Learned estimates of DFT results for possibly hypothetical materials (not simulated directly):

1. melt-quenched amorphous AlSiHfOx (Al:Si:Hf = 67:17:16): ML-r2SCAN+rVV10 (remark: a learned potential made the glass) mass density 4.3 g/cc
2. amorphous Al86Nb14 oxide: ML-r2SCAN+rVV10 (remark: a learned potential made the glass) mass density 3.6 g/cc
3. amorphous Zn45La29Si13Mg13 oxide: ML-r2SCAN+rVV10 (remark: a learned potential made the glass) mass density 5.2 g/cc
4. melt-quenched amorphous SiZnAlOx (Si:Zn:Al = 46:33:21): ML-r2SCAN+rVV10 (remark: a learned potential made the glass) mass density 3.2 g/cc
5. amorphous Se82Y18 oxide: ML-r2SCAN+rVV10 (remark: a learned potential made the glass) mass density 4.3 g/cc
6. amorphous Hf46B36Co18 oxide: ML-r2SCAN+rVV10 (remark: a learned potential made the glass) mass density 6.6 g/cc
7. melt-quenched amorphous ZnSrWSnOx (Zn:Sr:W:Sn = 59:27:8:6): ML-r2SCAN+rVV10 (remark: a learned potential made the glass) mass density 5.6 g/cc
8. amorphous Zr50Ta41Ba9 oxide: ML-r2SCAN+rVV10 (remark: a learned potential made the glass) mass density 6.6 g/cc
9. melt-quenched amorphous La–Ge–Si (15 at.% La, 54 at.% Ge and 31 at.% Si): ML-DFT-r2SCAN (remark: a learned potential made the glass) mass density 5.2 g/cc
10. amorphous Si78Fe12Ca10: ML-DFT-r2SCAN (remark: a learned potential made the glass) mass density 3.6 g/cc
11. melt-quenched amorphous ZnGeWGaOx (Zn:Ge:W:Ga = 38:31:18:13): ML-r2SCAN+rVV10 (remark: a learned potential made the glass) mass density 5.3 g/cc
12. melt-quenched amorphous Fe–W–Si–B (46 at.% Fe, 5 at.% W, 37 at.% Si and 12 at.% B): ML-DFT-r2SCAN (remark: a learned potential made the glass) mass density 6.8 g/cc
13. melt-quenched amorphous Ge–Te–Se (25 at.% Ge, 13 at.% Te and 62 at.% Se): ML-r2SCAN+rVV10 (remark: a learned potential made the glass) mass density 4.4 g/cc
14. melt-quenched amorphous ZrGaAlOx (Zr:Ga:Al = 57:33:10): ML-r2SCAN+rVV10 (remark: a learned potential made the glass) mass density 5.2 g/cc
15. a-Co–Fe–Ta–Ni (36 at.% Co, 22 at.% Fe, 22 at.% Ta and 20 at.% Ni): ML-DFT-r2SCAN (remark: a learned potential made the glass) mass density 11.3 g/cc
16. amorphous Al62Hf38 oxynitride with 77% N: ML-r2SCAN+rVV10 (remark: a learned potential made the glass) mass density 6.3 g/cc
17. a-Co–W–Ir–P (49 at.% Co, 36 at.% W, 9 at.% Ir and 6 at.% P): ML-DFT-r2SCAN (remark: a learned potential made the glass) mass density 14.6 g/cc
18. melt-quenched amorphous TaBaAlOx (Ta:Ba:Al = 53:41:6): ML-r2SCAN+rVV10 (remark: a learned potential made the glass) mass density 6.6 g/cc
19. melt-quenched amorphous Sn–Ge–S (9 at.% Sn, 44 at.% Ge and 47 at.% S): ML-r2SCAN+rVV10 (remark: a learned potential made the glass) mass density 4.0 g/cc
20. melt-quenched amorphous Ge–Si–Sb–Se (9 at.% Ge, 19 at.% Si, 28 at.% Sb and 44 at.% Se): ML-r2SCAN+rVV10 (remark: a learned potential made the glass) mass density 4.4 g/cc
21. amorphous Ag9Ga4Se87: ML-r2SCAN+rVV10 (remark: a learned potential made the glass) mass density 4.8 g/cc
22. melt-quenched amorphous AsTeS (atomic ratio As:Te:S = 20:40:40): ML-r2SCAN+rVV10 (remark: a learned potential made the glass) mass density 4.3 g/cc
23. amorphous Ir81In19 oxide: ML-r2SCAN+rVV10 (remark: a learned potential made the glass) mass density 8.3 g/cc
24. a-Fe–Ta–Mo (55 at.% Fe, 25 at.% Ta and 20 at.% Mo): ML-DFT-r2SCAN (remark: a learned potential made the glass) mass density 11.3 g/cc
25. melt-quenched amorphous Ge–Sb–Te–Se (53 at.% Ge, 5 at.% Sb, 15 at.% Te and 27 at.% Se): ML-r2SCAN+rVV10 (remark: a learned potential made the glass) mass density 5.1 g/cc
26. melt-quenched amorphous BGeOx (B:Ge = 85:15): ML-r2SCAN+rVV10 (remark: a learned potential made the glass) mass density 2.2 g/cc
27. melt-quenched amorphous Si-Mg-Zr-Y-O-N (cation ratio Si:Mg:Zr:Y = 59:28:8:5, N/(N+O) = 0.3): ML-r2SCAN+rVV10 (remark: a learned potential made the glass) mass density 3.2 g/cc
28. amorphous Si15As5Se50Te30: ML-r2SCAN+rVV10 (remark: a learned potential made the glass) mass density 4.4 g/cc
29. melt-quenched amorphous Si–P (82 at.% Si and 18 at.% P): ML-DFT-r2SCAN (remark: a learned potential made the glass) mass density 3.4 g/cc
30. a-Nb–Si (65 at.% Nb and 35 at.% Si): ML-r2SCAN+rVV10 (remark: a learned potential made the glass) mass density 7.0 g/cc
31. amorphous Ti68La24Bi8 oxide: ML-r2SCAN+rVV10 (remark: a learned potential made the glass) mass density 5.1 g/cc
32. melt-quenched amorphous SnAlTaOx (Sn:Al:Ta = 66:18:16): ML-r2SCAN+rVV10 (remark: a learned potential made the glass) mass density 6.4 g/cc